Machine-learning estimates for real and hypothetical materials

With ML-DFT-r2SCAN, we obtain for CaPt2Ge2 [C2/m] a predicted SOC-corrected band gap of 0.00 eV.

Calculations on MoIr9Si2 [P4/mmm] with ML-DFT-r2SCAN yield an Im ε_inter at ħω = 1.5 eV of 38.8.